Surrogate-model predictions

| Formula | Functional | Remark | Work of separation [J/m²] |
|---|---|---|---|
| Ba$_{3}$SnO(100)/NbGa$_{3}$(001) interface | estimated r2SCAN+rVV10 | - | 1.77 |
| NbGe$_{2}$(10$\bar{1}$0)/Cu$_{3}$TaSe$_{4}$(110) interface | estimated r2SCAN+rVV10 | this method failed a lab check: work of separation | 1.22 |